* Fe2P-type palladium silicide (10$\bar{1}$0)/tetragonal mercuric iodide (001): ML-r2SCAN+rVV10 (remark: this method failed a lab check) interfacial work of separation 0.68 J m⁻²
* Fm-3m MgO(100) on P-3m1 Sm2O2Se(01-11): ML-r2SCAN+rVV10 (remark: this method failed a lab check) interfacial work of separation 0.73 J m⁻²
* cubic scandium monosulfide (100)/tetragonal lead titanate (100): ML-r2SCAN+rVV10 (remark: this method failed a lab check) interfacial work of separation 1.73 J m⁻²
* trigonal magnesium bromide (0001)/rhombohedral gallium oxide (01$\bar{1}$2): ML-r2SCAN+rVV10 (remark: this method failed a lab check) interfacial work of separation 0.30 J m⁻²
* Pnma Pt3Ge2(101) on P63/m Si3N4(10-10): ML-r2SCAN+rVV10 (remark: this method failed a lab check) interfacial work of separation 2.24 J m⁻²
* cubic hafnium dodecaboride (110)/rhombohedral KNdTe$_2$(10$\bar{1}$1): ML-r2SCAN+rVV10 (remark: this method failed a lab check) interfacial work of separation 0.97 J m⁻²
* ilmenite-type calcium stannate (01$\bar{1}$2)/orthorhombic cesium lead bromide (010): ML-r2SCAN+rVV10 (remark: this method failed a lab check) interfacial work of separation 0.86 J m⁻²
* cubic iridium(100)/cubic gallium arsenide (110), fit 3: ML-r2SCAN+rVV10 (remark: this method failed a lab check) interfacial work of separation 3.41 J m⁻²
* hexagonal thulium(0001)/orthorhombic barium zinc oxysulfide (010): ML-r2SCAN+rVV10 (remark: this method failed a lab check) interfacial work of separation 1.44 J m⁻²
* cubic gallium arsenide (110)/tetragonal AlInP$_2$(112) [zincblende (110)]: ML-r2SCAN+rVV10 (remark: this method failed a lab check) interfacial work of separation 1.90 J m⁻²
* hexagonal tungsten disulfide (0001)/hexagonal magnesium(0001): ML-r2SCAN+rVV10 (remark: this method failed a lab check) interfacial work of separation 0.49 J m⁻²
* rhombohedral Ti$_5$Al$_2$C$_3$(0001)/monoclinic molybdenum dioxide (10$\bar{1}$), fit 3: ML-r2SCAN+rVV10 (remark: this method failed a lab check) interfacial work of separation 4.39 J m⁻²
* trigonal MgBe$_2$N$_2$(0001)/trigonal aluminum phosphate (10$\bar{1}$0): ML-r2SCAN+rVV10 (remark: this method failed a lab check) interfacial work of separation 0.75 J m⁻²
* FeSi-type PdGa(100)/orthorhombic La$_3$TaO$_7$(001): ML-r2SCAN+rVV10 (remark: this method failed a lab check) interfacial work of separation 1.11 J m⁻²
* orthorhombic Ge$_2$ON$_2$(110)/tetragonal Cu$_2$HgGeS$_4$(001): ML-r2SCAN+rVV10 (remark: this method failed a lab check) interfacial work of separation 0.91 J m⁻²
* monoclinic zirconium triselenide (001)/B1 potassium iodide (110), fit 3: ML-r2SCAN+rVV10 (remark: this method failed a lab check) interfacial work of separation 0.19 J m⁻²